{"compound": "Mg3Al8GeRh10Se6", "space_group": "Imm2, no. 44", "method": "ML-r2SCAN", "11 component of the elastic stiffness tensor in Voigt notation [GPa]": 201}
{"compound": "KFe2Cu3As2O10", "space_group": "Pbcm", "method": "ML-r2SCAN+U shifted to the HSE06 gap", "coefficient of direct absorption for 589 nm light [per μm]": 0.0}
{"compound": "rhodium silver mercury germanide RhAgHgGe", "space_group": "F-43m, no. 216", "method": "ML-r2SCAN", "A^U": 5.7}
{"compound": "B2AgP2O", "space_group": "C2/m, no. 12", "system": "T/K = 300", "method": "ML-r2SCAN", "median phonon scattering time for heat-carrying modes [ps]": 6.9}
{"compound": "lanthanum platinum germanide La3Pt3Ge8", "space_group": "C2/m, no. 12", "method": "ML-r2SCAN", "reflectance at a wavelength of 650 nm [%]": 55.5}
{"compound": "ZnHPO3", "space_group": "R-3, no. 148", "system": "T/K = 300", "method": "ML-r2SCAN", "wavenumber below which vibrational modes carry 90% of the heat current [cm-1]": 104}
{"compound": "TiSb2(110) (I4/mcm) with an YTaO4(010) (P2/c) overlayer", "method": "ML-r2SCAN+rVV10", "shortest interfacial contact distance [Å]": 2.05}
{"compound": "calcium magnesium nitride CaMg2N2", "space_group": "P-3m1, no. 164", "system": "C_N defect, Δμ at the growth limit of lowest defect ΔHf", "method": "ML-r2SCAN with HSE06 band edges", "remark": "further charges may be stable", "E_form at the VBM (q = +2) [eV]": 1.44}
{"compound": "Be3GeO4", "space_group": "P212121", "method": "ML-r2SCAN", "predicted direct band gap [eV]": 3.54}
{"compound": "NaLiCN2", "space_group": "Ccc2, no. 37", "method": "ML-r2SCAN", "electron Fröhlich parameter αe": 2.83}
{"compound": "tungsten vanadium carbide W5VC3", "space_group": "C2/m, no. 12", "system": "(0 1 0) face", "method": "ML-r2SCAN", "direction-averaged surface stress (tensile positive) [N/m]": 2.30}
{"compound": "sodium gadolinium palladium oxide NaGdPd6O8", "space_group": "Pm-3, no. 200", "method": "ML-r2SCAN", "magnetic moment per atom [μ_B/atom]": 0.406}
{"compound": "scandium zirconium oxide ScZr2O3", "space_group": "P-62m, no. 189", "method": "ML-r2SCAN", "⟨ωph⟩ [cm-1]": 327}
{"compound": "a-Ge43As20Se37", "method": "ML-r2SCAN+rVV10", "remark": "a learned potential made the glass", "average CN": 3.1}
{"compound": "silver magnesium manganese oxide AgMg2MnO4", "space_group": "I-42m, no. 121", "method": "ML-r2SCAN", "dip reflectivity R_dip [%]": 5.9}
{"compound": "lanthanum ruthenium tin silicide La2RuSnSi", "space_group": "P4/mmm, no. 123", "method": "ML-r2SCAN", "density of states at the Fermi level [per eV per atom]": 0.589}
{"compound": "Y2As3Ge", "space_group": "R-3m, no. 166", "method": "ML-r2SCAN", "interband part of Im ε(ω) at a photon energy of 0.5 eV": 24.8}
{"compound": "aluminum bismuth arsenide Al4BiAs3", "space_group": "P-43m, no. 215", "method": "ML-r2SCAN+rVV10", "energy separation ΔE to the next valence band [eV]": 0.000}
{"compound": "Ca3Ga3SbSn2O14", "space_group": "P321", "method": "ML-r2SCAN", "electron mass parallel to the c-axis [m0]": 0.35}
{"compound": "Tl3WTe2S6", "space_group": "C2/c", "method": "ML-r2SCAN+rVV10", "magnetic moment per atom [μ_B/atom]": 0.000}
{"compound": "Li2GeO3 (0 1 0) surface", "space_group": "C2/m, no. 12", "method": "ML-r2SCAN", "E − E_VBM of occupied surface states [eV]": 0.443}
{"compound": "lanthanum iridium palladium carbide La2IrPdC", "space_group": "P4/mmm, no. 123", "method": "ML-r2SCAN", "energy of the lowest non-ferromagnetic order relative to the ferromagnetic state [meV per magnetic atom]": -2}
{"compound": "OCuMnSi", "space_group": "Cmc2_1, no. 36", "method": "ML-r2SCAN", "interband part of Im ε(ω) at a photon energy of 1.5 eV": 15.3}
{"compound": "Ca7Sn(BO3)6", "space_group": "R-3, no. 148", "method": "ML-r2SCAN", "band gap pressure coefficient [meV/GPa]": 59}